Rb2Sr7Cr7GeCl28F6 (space group I4/mcm); ML-r²SCAN+U and HSE06; high-frequency dielectric constant: 2.96
Fr2Np2Cd2SeBr16 (space group Immm); ML-HSE06; high-frequency dielectric constant: 3.81
ScSiO3 (space group C2/m); ML-r2SCAN; high-frequency dielectric constant ε∞ (r2SCAN): 3.85
Li2GeO3 (space group C2/c); ML-HSE06; high-frequency dielectric constant: 3.24
BiLaS3 (space group R3c); ML-r2SCAN; high-frequency dielectric constant: 8.5
Be2AlPN4 (space group Pc); ML-r2SCAN; high-frequency dielectric constant ε∞ (r2SCAN): 4.16
MgIn2SnN4 (space group Pc); ML-r²SCAN and r²SCAN+rVV10; high-frequency dielectric constant: 6.56
Rb2ZnBr4 (space group Pnma); ML-HSE06; high-frequency dielectric constant: 2.75
Cs5La2Y3Hg5Se15 (space group P1); ML-HSE06; high-frequency dielectric constant: 5.50
MgZnGeSe4 (space group Pm); ML-r2SCAN; high-frequency dielectric constant: 6.17
Al7GaAs2P6 (space group Ccc2); ML-r²SCAN and r²SCAN+rVV10; high-frequency dielectric constant: 7.86
Sr4RhZr3O12 (space group C2/m); ML-HSE06; high-frequency dielectric constant: 4.72
Mg8CdN6 (space group P6_3/mcm); ML-HSE06; high-frequency dielectric constant: 5.14
ordered MgTe0.8Se0.2 (space group I-4m2); ML-r2SCAN; high-frequency dielectric constant ε∞ (r2SCAN): 4.85
BaAl(BO3)F2 (space group P6_3/m); ML-r2SCAN; high-frequency dielectric constant ε∞ (r2SCAN): 2.66
K3Mn3FeBi4S13 (space group I-42d); ML-r²SCAN and HSE06; high-frequency dielectric constant: 6.77